# Output of a DFT surrogate for known or invented materials (not simulated directly)

YIn3 on Cd2SeTe(001); ML-r²SCAN with HSE06 band edges (remark: this method failed a lab check); electron Schottky barrier -0.33 eV